Surrogate-model predictions

Q: What does ML-estimated r²SCAN+rVV10 give for an Immm Sr$_{2}$PdO$_{3}$(001)/I4/m Ga$_{2}$Te$_{5}$(121) junction?
A: The interfacial work of separation is 0.63 J m⁻².